tetragonal Dy<sub>2</sub>Ru<sub>2</sub>Pb (P4/mbm) by ML-r2SCAN -> phonon-limited resistivity at 300 K 62 μΩ cm
monoclinic Zr<sub>7</sub>Ti<sub>2</sub>B<sub>5</sub>N (C2/m) by ML-PBEsol -> phonon-limited resistivity at 300 K 67 μΩ cm